* a-Ge26Se34Si14Te26: ML-r2SCAN+D3 (remark: a learned potential made the glass) ΔEf -0.12 eV atom⁻¹